Estimated by a model fitted to DFT

* rutile TiO2, indium–molybdenum defect pair (In(Ti)–Mo(Ti)): ML-predicted DFT-HSE06 (remark: shallow levels aren't counted) (+3/+2) thermodynamic transition level above the valence band edge 0.19 eV
* Ge, selenium–germanium defect pair (Se(Ge)–Ge(i)): ML-DFT-HSE06 E_bind (positive means attraction) for Se(Ge)^+2 + Ge(i)^0 + 2 e⁻ ⇌ (Se(Ge)-Ge(i))^0 1.09 eV
* CuAu-I ordered InGaAs2 (space group P-4m2), Be on In's site next to Se on As's site, an ordered alloy: estimated DFT-HSE06 E_bind (positive means attraction) for E_F at the CBM 0.3 eV
* zincblende Si0.5Ge0.5, nitrogen–potassium defect pair (N(Si)–K(i)), chemically ordered alloy: ML-DFT-HSE06 E_bind (positive means attraction) for N(Si)^-1 + K(i)^+1 ⇌ (N(Si)-K(i))^0 0.98 eV
* cubic C (space group #227), iodine–tin defect pair (I(C)–Sn(C)): estimated DFT-HSE06 (remark: shallow levels aren't counted) (0/−1) thermodynamic transition level above the valence band edge 4 eV
* ZnO, gallium–silicon defect pair (Ga(Zn)–Si(O)): ML-estimated DFT-HSE06 (remark: shallow levels aren't counted) (+3/+1) thermodynamic transition level below the conduction band edge 2.15 eV
* 4H-SiC, interstitial helium diffusion, 2+ charge state: ML-estimated DFT-HSE06 migration barrier 2.16 eV
* GaN, calcium–hafnium defect pair (Ca(Ga)–Hf(Ga)): ML-predicted DFT-HSE06 (remark: shallow levels aren't counted) (+1/0) thermodynamic transition level below the conduction band edge 3.05 eV
* Si, arsenic–copper defect pair (As(Si)–Cu(i)): surrogate DFT-HSE06 (remark: shallow levels aren't counted) (+1/0) thermodynamic transition level above the valence band edge 0.76 eV
* HfO2 (space group Pca21), Ru migration by the interstitial mechanism, polar orthorhombic, charge 0: ML-DFT-r2SCAN migration barrier 1.8 eV
* β-Ga2O3 (space group C2/m), Br on O's site next to interstitial Na: estimated DFT-HSE06 E_bind (positive means attraction) for Br(O)^+1 + Na(i)^+1 ⇌ (Br(O)-Na(i))^+2 -0.3 eV
* monoclinic ordered Hf0.5Zr0.5O2 (space group #7), carbon–calcium defect pair (C(Zr)–Ca(Hf)), chemically ordered alloy: ML-predicted DFT-HSE06 E_bind (positive means attraction) for C(Zr)^-2 + Ca(Hf)^-2 ⇌ (C(Zr)-Ca(Hf))^-4 -0.01 eV
* tetragonal ZrO2, interstitial carbon diffusion, 2+ charge state: ML-predicted DFT-r2SCAN migration barrier 1.24 eV
* monoclinic InGaZnO4 (space group #10), cadmium–hydrogen defect pair (Cd(Zn)–H(i)), chemically ordered alloy: ML-DFT-HSE06 E_bind (positive means attraction) for neutral defects 0.12 eV
* wurtzite AlN (space group P63mc), Ta on Al's site next to interstitial N: ML-estimated DFT-HSE06 E_bind (positive means attraction) for E_F at midgap 2.47 eV
* sinoite (Si2N2O), boron–calcium defect pair (B(Si)–Ca(Si)): ML-predicted DFT-HSE06 (remark: shallow levels aren't counted) (−2/−3) thermodynamic transition level above the valence band edge 3.61 eV
* cubic Y2O3, scandium–potassium defect pair (Sc(Y)–K(i)): ML-estimated DFT-HSE06 E_bind (positive means attraction) for E_F at the CBM 0.33 eV
* MgO, boron–zirconium defect pair (B(Mg)–Zr(Mg)): ML-estimated DFT-HSE06 (remark: shallow levels aren't counted) (−1/−2) thermodynamic transition level above the valence band edge 6.45 eV
* corundum (Al2O3), chlorine–chromium defect pair (Cl(i)–Cr(i)): surrogate DFT-HSE06 (remark: shallow levels aren't counted) (+1/0) thermodynamic transition level below the conduction band edge 3.74 eV
* 2H-MoS2 (space group #194), silicon–chromium defect pair (Si(S)–Cr(i)): estimated DFT-HSE06 E_bind (positive means attraction) for Si(S)^-1 + Cr(i)^+2 ⇌ (Si(S)-Cr(i))^+1 1.67 eV
* tetragonal SrTiO3, tantalum–yttrium defect pair (Ta(Sr)–Y(Ti)): estimated DFT-HSE06 E_bind (positive means attraction) for neutral defects 3.22 eV
* α-SnO (space group P4/nmm), Al on Sn's site next to Ge on Sn's site: ML-predicted DFT-HSE06 (remark: shallow levels aren't counted) (0/−1) thermodynamic transition level above the valence band edge 0.34 eV
* hexagonal La2O3, lutetium–vacancy defect pair (Lu(La)–V(O)): estimated DFT-HSE06 E_bind (positive means attraction) for E_F at midgap 0.33 eV
* GaP, zirconium–vacancy defect pair (Zr(Ga)–V(P)): ML-estimated DFT-HSE06 (remark: shallow levels aren't counted) (+2/0) thermodynamic transition level above the valence band edge 0.65 eV